Estimates, from a fitted model

Columns: ML-estimated index of refraction; ML-estimated band-gap energy [eV]; ML-estimated characteristic Debye temperature [K]; ML-estimated volume per atom [Å^3]; ML-estimated maximum zone-centre phonon frequency [cm⁻¹]
Ba4TaTiFeO10 = 2.17 2.39 380 14.61 784
Cs3Bi0.3Sb1.7Br9 = 2.20 2.45 130 38.1 209
Sn0.6Ir0.4O2 = 2.17 1.25 470 11.49 771
KLa(MoO4)2 = 1.93 4.01 310 14.85 906
NaLi2Sb = 2.97 1.53 320 20.7 317
Na3CaGePO7 = 1.58 5.40 470 12.99 1055
Mg0.0263Zn0.0297Hf0.056Al0.888N = 2.16 5.36 800 10.84 839
Mg0.7Ni0.3O (Fm-3m, No. 225) = 1.89 4.40 800 9.28 516
Na6Cr2ClSe8F = 2.29 1.51 210 24.1 424
GaAlBr6 = 1.79 4.50 120 33.4 422
Na3Li6InS4O18 = 1.53 6.07 460 11.42 1241
LaNbSO6 = 1.93 4.15 360 13.80 1078
Dy0.8Y0.2MnO3 = 2.37 1.38 470 11.64 667
Ta2TiTeO10 = 2.19 3.42 460 12.54 972
KNbWSe6 = 3.01 1.30 150 27.2 354
Al0.9Ga1.1O3 (R-3c, No. 167) = 1.88 6.43 760 9.08 751
Na2H2SO5 = 1.46 7.00 390 11.37 2733
K0.94Na0.06CoS2O8 = 1.66 2.74 390 13.13 1227
MgSnP2 = 2.92 1.92 350 24.7 370